Properties predicted by machine learning for possibly hypothetical materials (not simulated directly)

| formula | symmetry | case | theory | remark | result |
|---|---|---|---|---|---|
| a-Y$_2$O$_3$–Al$_2$O$_3$–TiO$_2$–SiO$_2$ (36.4 mol% Y$_2$O$_3$, 28.9 mol% Al$_2$O$_3$, 16.5 mol% TiO$_2$, 18.2 mol% SiO$_2$) | - | - | ML-hybrid DFT (HSE06) | a learned potential made the glass | estimated band gap E$_g$ including band-tail states 4.78 eV |
| SrPd2B2N | I4/mmm | - | ML-DFT (r2SCAN) | - | heat of formation -0.76 eV/atom |
| α-Ta(111) contact on cubic KCl(100) | - | - | ML-r2SCAN+rVV10 with HSE06 band edges | this method failed a lab check | n-SBH 1.22 eV |
| ZnGeSiO5 | Pcca | - | ML-DFT (r2SCAN) | - | electronic dielectric constant 3.10 |
| amorphous SiO2/HfO2 with an oxide layer of 75% Nd and 25% Zr | - | - | ML-DFT (r2SCAN) | a learned potential made the glass; this method failed a lab check; the HfO2 is largely crystalline | ΔVt -0.464 V |
| Ho2HgO4 | C2/m | - | ML-DFT (r2SCAN) | - | low-frequency dielectric constant 13.8 |
| spinel ZnCr$_2$Se$_4$ | - | - | ML-r2SCAN and HSE06 | - | electronic dielectric constant 8.9 |
| orthorhombic Sr$_2$PtSn$_6$ | Amm2, No. 38 | - | ML-DFT (r2SCAN) | - | Drude plasma frequency 4.35 eV |
| tetragonal CuGaS$_2$(110) covered by orthorhombic LaYO$_3$(001) | - | - | ML-r2SCAN+rVV10 | this method failed a lab check | interfacial work of separation 1.36 J/m² |
| orthorhombic Mg$_5$TeS$_4$ | Pmn2$_1$, No. 31 | S on the Mg site (SMg) | ML-r2SCAN with HSE06 band edges | further charges may be stable | (0/-) charge transition level above the VBM 1.66 eV |
| a-In$_9$Ge$_8$S$_{83}$ (at.%) | - | - | ML-DFT (r2SCAN) | a learned potential made the glass | zero-frequency dielectric constant 7.30 |
| amorphous Ge14Se74Te12 | - | - | ML-hybrid DFT (HSE06) | a learned potential made the glass | estimated bandgap without tail states 2.03 eV |
| junction between Ga$_{0.875}$In$_{0.125}$As and Hg$_{0.6875}$Mg$_{0.3125}$S$_{0.25}$Se$_{0.75}$, (110) orientation, at the in-plane lattice constant of GaSb | - | - | ML-HSE06+SOC | this method failed a lab check | VBO (first layer relative to the second layer) 0.81 eV |
| crystalline SbMoN$_2$/Al$_2$O$_3$ interface | - | - | ML-DFT (r2SCAN) | a learned potential made the glass; this method failed a lab check | effective work function of the metal on the dielectric 4.14 eV |
| amorphous SiO2/HfO2 with an oxide layer of 75% U and 25% Lu | - | - | ML-DFT (r2SCAN) | a learned potential made the glass; this method failed a lab check; the HfO2 is largely crystalline | ΔVt -0.140 V |
| amorphous Si77Mg23 oxynitride with 20% N | - | - | ML-DFT (r2SCAN) | a learned potential made the glass | zero-frequency dielectric constant 6.22 |
| Pa-3 PtAs2(110) on R-3m B6P(0001) | - | - | ML-r2SCAN+rVV10 with HSE06 band edges | - | VBO (film relative to the substrate) 1.35 eV |
| Cu$_3$Au(111)/polar orthorhombic hafnia-type ZrO$_2$(110) stack | - | - | ML-r2SCAN+rVV10 | this method failed a lab check | interfacial work of separation 1.25 J/m² |
| a-Ag$_{51}$P$_{13}$Te$_{36}$ (at.%) | - | - | ML-r2SCAN+rVV10 | a learned potential made the glass | formation energy 0.07 eV/atom |
| rhombohedral HfSc$_2$Mn$_3$Tl$_2$S$_9$ | R3m, No. 160 | - | ML-DFT (r2SCAN) | - | hole effective mass m$_h$* 2.47 mₑ |
| triclinic ScCo$_3$SiF$_{16}$ | P$\bar{1}$, No. 2 | - | ML-r2SCAN+U | - | average electron effective mass 39 mₑ |
| Rh$_3$Te$_2$/6H-SiC(0001) contact | - | - | ML-r2SCAN with HSE06 band edges | this method failed a lab check | n-SBH 1.10 eV |
| tetragonal ZnP$_2$(001) covered by cubic CaS(100) | - | - | ML-r2SCAN+rVV10 | this method failed a lab check | interfacial work of separation 0.54 J/m² |
| triclinic Na$_5$Fe$_3$Sb$_2$O$_{10}$ | P1, No. 1 | - | ML-r2SCAN+U and HSE06 | - | electronic dielectric constant 3.98 |
| a-Ge$_{21}$Te$_{79}$ (at.%) | - | - | ML-r2SCAN+D3 | a learned potential made the glass | estimated bandgap without tail states 0.92 eV |
| a-Al$_9$As$_{20}$Te$_{63}$Se$_8$ (at.%) | - | - | ML-r2SCAN+D3 | a learned potential made the glass | formation energy -0.02 eV/atom |
| a-In$_{28}$Ge$_{25}$Te$_{47}$ (at.%) | - | - | ML-r2SCAN+rVV10 | a learned potential made the glass | modulus of elasticity 31.5 GPa |
| Sc2Si | I4/mcm | (111) surface | ML-DFT (r2SCAN) | - | workfunction 3.48 eV |
| Ga3AlN4 | Cm | - | ML-DFT (r2SCAN) | - | α$_V$/3 at 300 K 3.6 ppm/K |
| tetragonal Y$_4$Be$_2$V$_4$O$_{17}$ | I4$_1$/acd, No. 142 | - | ML-hybrid DFT (HSE06) | - | electronic dielectric constant 4.28 |
| Zr(10$\bar{1}$0)/monolayer PtS$_2$ junction | - | - | ML-r2SCAN+rVV10 | - | work of adhesion W$_{adh}$ for rigid separation 6.50 J/m² |
| C15H8ClNO2 | P-1 | - | ML-r2SCAN+rVV10 | - | average electron effective mass 6.4 mₑ |